Estimates for ideal, clean interfaces

{"compound": "trigonal Ni2In3(10-10)/cubic Fe4N(100) interface", "method": "ML-estimated r2SCAN+rVV10", "W_sep [J m-2]": 3.59}
{"compound": "hexagonal NdGa2(0001)/hexagonal ZrNi3(10-10) interface", "method": "ML-estimated r2SCAN+rVV10", "W_sep [J m-2]": 3.51}
{"compound": "Fe(110)/TaC(001) interface", "method": "ML-estimated r2SCAN+rVV10", "remark": "this method has passed no lab check, and failed one on pairs that react", "W_sep [J m-2]": 3.38}
{"compound": "Fm-3m LiBr(100) on P63mc BeO(0001)A", "method": "ML-estimated r2SCAN+rVV10", "W_sep [J m-2]": 0.7}
{"compound": "hexagonal Ti3SiC2(0001)/orthorhombic BaI2(001) interface", "method": "ML-estimated r2SCAN+rVV10", "remark": "this method failed a lab check: work of separation", "W_sep [J m-2]": 1.05}
{"compound": "hexagonal SrPd5(10-10)/cubic Cu3Au(111) interface", "method": "ML-estimated r2SCAN+rVV10", "W_sep [J m-2]": 3.25}
{"compound": "Ag(001) on S-ended Ti2SC(0001) (211 MAX structure)", "method": "ML-estimated r2SCAN+rVV10", "remark": "this method has passed no lab check, and failed one on pairs that react", "W_sep [J m-2]": 1.63}
{"compound": "hexagonal Pt2B(0001)/orthorhombic Ca2SnO4(010) interface", "method": "ML-estimated r2SCAN+rVV10", "remark": "this method failed a lab check: work of separation", "W_sep [J m-2]": 1.47}
{"compound": "hexagonal TaS2(0001)/tetragonal CuAl2(101) interface", "method": "ML-estimated r2SCAN+rVV10", "W_sep [J m-2]": 1.33}
{"compound": "monoclinic CoGe(110)/tetragonal MoO2(100) interface", "method": "ML-estimated r2SCAN+rVV10", "W_sep [J m-2]": 1.59}
{"compound": "Pnma NiSi(111) on Fm-3m Co2MnGe(110)", "method": "ML-estimated r2SCAN+rVV10", "W_sep [J m-2]": 3.54}
{"compound": "monoclinic TaSb2(20-1)/orthorhombic TiSi(110) interface", "method": "ML-estimated r2SCAN+rVV10", "W_sep [J m-2]": 1.67}
{"compound": "hexagonal MnAs(10-10)/cubic C(111) interface", "method": "ML-estimated r2SCAN+rVV10", "remark": "this method failed a lab check: work of separation", "W_sep [J m-2]": 2.96}
{"compound": "P63mc ZnO(0001)A on F-43m BP(111)B", "method": "ML-estimated r2SCAN+rVV10", "W_sep [J m-2]": 3.75}
{"compound": "P63/mcm Hf5Ge3(10-10) on Fm-3m ScSe(100)", "method": "ML-estimated r2SCAN+rVV10", "W_sep [J m-2]": 1.89}
{"compound": "orthorhombic CaAg(001)/rhombohedral SnSb2Te4(0001) interface", "method": "ML-estimated r2SCAN+rVV10", "remark": "this method failed a lab check: work of separation", "W_sep [J m-2]": 1.56}
{"compound": "cubic Ti3InN(110)/cubic Co2FeAl(100) interface", "method": "ML-estimated r2SCAN+rVV10", "W_sep [J m-2]": 4.57}
{"compound": "orthorhombic AgCuS(001)/cubic Xe(111) interface", "method": "ML-estimated r2SCAN+rVV10", "W_sep [J m-2]": 0.18}
{"compound": "hexagonal Ru(0001)/cubic Nb3Te(111) interface", "method": "ML-estimated r2SCAN+rVV10", "W_sep [J m-2]": 4.55}
{"compound": "hexagonal Nb2GaC(0001)/cubic NdHg(100) interface", "method": "ML-estimated r2SCAN+rVV10", "W_sep [J m-2]": 3.04}
{"compound": "tetragonal Hf3Ge2(100)/cubic SrHg(100) interface", "method": "ML-estimated r2SCAN+rVV10", "W_sep [J m-2]": 1.93}
{"compound": "cubic TiC(100)/orthorhombic CaH2(001) interface", "method": "ML-estimated r2SCAN+rVV10", "remark": "this method failed a lab check: work of separation", "W_sep [J m-2]": 1.02}
{"compound": "P63/mmc Tb(0001) on P-6m2 ZrTe(11-20)", "method": "ML-estimated r2SCAN+rVV10", "W_sep [J m-2]": 2.16}
{"compound": "cubic ZnRh2O4(100)/cubic RuSe2(100) interface", "method": "ML-estimated r2SCAN+rVV10", "W_sep [J m-2]": 1.93}
{"compound": "tetragonal Sn(110)/hexagonal Ti(10-10) interface", "method": "ML-estimated r2SCAN+rVV10", "W_sep [J m-2]": 3.11}
{"compound": "tetragonal Sn(101)/cubic Au(100) interface", "method": "ML-estimated r2SCAN+rVV10", "W_sep [J m-2]": 1.91}
{"compound": "P4/mmm TiAl(101) on Pm-3m BaNbO3(110)", "method": "ML-estimated r2SCAN+rVV10", "W_sep [J m-2]": 2.02}
{"compound": "cubic Ir(100)/tetragonal AgAlSe2(110) interface", "method": "ML-estimated r2SCAN+rVV10", "remark": "this method failed a lab check: work of separation", "W_sep [J m-2]": 2.73}
{"compound": "cubic HfIr3(111)/trigonal HfS2(0001) interface", "method": "ML-estimated r2SCAN+rVV10", "remark": "this method failed a lab check: work of separation", "W_sep [J m-2]": 1.5}
{"compound": "Pb(001)/CaMoO4(001) interface", "method": "ML-estimated r2SCAN+rVV10", "remark": "this method failed a lab check: a work of adhesion's change between two substrates", "W_sep [J m-2]": 0.35}
{"compound": "cubic HfRu(110)/trigonal Ag2BaS2(0001) interface", "method": "ML-estimated r2SCAN+rVV10", "remark": "this method failed a lab check: work of separation", "W_sep [J m-2]": 1.61}
{"compound": "hexagonal NiAs(10-10)/orthorhombic YF3(010) interface", "method": "ML-estimated r2SCAN+rVV10", "remark": "this method failed a lab check: work of separation", "W_sep [J m-2]": 0.27}